Properties predicted by machine learning for possibly hypothetical materials (not calculations):

| formula | space group | theory | remark | result |
|---|---|---|---|---|
| rhombohedral Bi2ZnSe4(0001) slab | R-3m | ML-r2SCAN+D4 | - | E_vac − E_VBM 5.90 eV |
| trigonal Sc4AlIn2O12F2 | P3m1 | ML-r2SCAN | - | ω_p 0.78 eV |
| Zr0.51Te0.49O1.769N0.154 glass | - | ML-r2SCAN | a learned potential made the glass | static relative permittivity ε_r 19.5 |
| Pm-3m NiAl(110) on F-43m CuI(110) | - | ML-r2SCAN+rVV10 with HSE06 band edges | this method failed a lab check | Φ_Bn 1.66 eV |
| tetragonal ScPt5As | P4/mmm | ML-r2SCAN | - | predicted energy gap 0.00 eV |
| monoclinic SrNi10Pt3Au2(0 0 1) slab | C2/m | ML-r2SCAN+rVV10 | - | surface energy σ 1.20 J m⁻² |
| amorphous Al74Ti14Hf12 oxide | - | ML-r2SCAN+rVV10 | a learned potential made the glass | mass density 4.30 g/cm^3 |
| trigonal Mn2VTe6 | P-3m1 | ML-r2SCAN | - | ΔH_f -0.41 eV/atom |